Estimates, from a fitted model

ML-estimated χ [CsGa2AgS4] = 3.2 eV

% Pm-3m SiH6CBr3N: ML-estimated electron affinity = 1.80 eV